{"compound": "BiScO3/LaAl0.25Sc0.75O3 on KSbO3(001)", "method": "an ML model of a dielectric-dependent hybrid + spin-orbit coupling", "remark": "this method failed a lab check", "valence band offset of BiScO3 with respect to LaAl0.25Sc0.75O3 [eV]": 0.91}
{"compound": "triclinic ZrZn10Cu5Bi3S19", "space_group": "#2", "system": "Bi_Zn", "method": "ML-r²SCAN with HSE06 band edges", "remark": "further charges may be stable", "(+/0) charge transition level above the VBM [eV]": 1.24}
{"compound": "PbSnO3/La0.5Bi0.5ScO3 on SrSnO3(001)", "method": "an ML model of a dielectric-dependent hybrid + spin-orbit coupling", "remark": "this method failed a lab check", "valence band offset of PbSnO3 with respect to La0.5Bi0.5ScO3 [eV]": -0.09}
{"compound": "tetragonal Ce2VH2", "space_group": "#139", "method": "ML-r²SCAN", "incompressibility [GPa]": 55}
{"compound": "NiZn", "space_group": "Pm-3m", "system": "(210) surface", "method": "ML-r²SCAN", "surface energy γ [J/m^2]": 1.96}
{"compound": "Ba0.5Pb0.5SnO3/Ca0.5Pb0.5SnO3 interface on SrTiO3(001)", "method": "an ML model of a dielectric-dependent hybrid + spin-orbit coupling", "remark": "this method failed a lab check", "conduction band offset of Ca0.5Pb0.5SnO3 with respect to Ba0.5Pb0.5SnO3 [eV]": 0.91}
{"compound": "tetragonal Sr2YbYCr2O6", "space_group": "#139", "method": "ML-r²SCAN+rVV10, quasi-harmonic to first order", "mean linear thermal expansion coefficient at room temperature from r2SCAN [10⁻⁶/K]": 10.7}
{"compound": "amorphous SiO2/HfO2 with an oxide layer of 75% La and 25% Nd", "method": "ML-r²SCAN", "remark": "a learned potential made the glass; this method failed a lab check; the HfO2 is largely crystalline", "threshold voltage shift ΔVth [V]": -0.631}
{"compound": "monoclinic Fr4Au8Ga", "space_group": "#12", "system": "(1 0 1)-oriented surface", "method": "ML-r²SCAN", "work function Φ [eV]": 2.81}
{"compound": "BiAs3O9", "space_group": "P21/c", "method": "ML-HSE06", "ε_inf": 3.55}
{"compound": "NbSe2(0001)/CdF2(111)", "method": "ML-r²SCAN+rVV10 with HSE06 band edges", "remark": "this method failed a lab check", "φBn [eV]": 1.83}
{"compound": "crystalline VTa electrode on a-HfO2", "method": "ML-r²SCAN", "remark": "a learned potential made the glass", "unrelaxed work of separation [J/m^2]": 3.63}
{"compound": "monoclinic Ca2HfV2O9", "space_group": "#15", "system": "(2 0 -1)-oriented surface", "method": "ML-r²SCAN", "surface energy γ [J/m^2]": 0.79}
{"compound": "rhombohedral Bi6O8Te", "space_group": "#148", "system": "(01-12)-oriented surface, from the bulk band edges", "method": "ML-r²SCAN", "VBM depth below vacuum [eV]": 4.68}
{"compound": "hexagonal MoTe2(0001)/cubic ZnS(110) heterojunction", "method": "ML-r²SCAN+rVV10 with HSE06 band edges", "valence band offset of MoTe2 with respect to ZnS [eV]": 1.60}
{"compound": "HfTi3", "space_group": "P63/mmc", "system": "(11-20) surface", "method": "ML-r²SCAN", "surface energy γ [J/m^2]": 2.05}